Estimates, from a fitted model

# ML-estimated thermal conductivity [W/(m K)]; ML-estimated highest phonon frequency [meV]
LiInCl<sub>4</sub> 1.3, 46.4
Na3Ba2O4 2.0, 56.5
MnS<sub>1.7</sub>Te<sub>0.3</sub> 2.0, 47.4
Sr0.99Ca0.01Cu2O3 5.5, 74.1
GdMg<sub>2</sub>Bi<sub>2</sub> 4.4, 27.3
CoBr<sub>3</sub> 1.3, 34.2
EuGd<sub>2</sub>Se<sub>4</sub> (#220) 1.2, 25.3
HfAg<sub>2</sub>Cl<sub>6</sub> 0.50, 38.9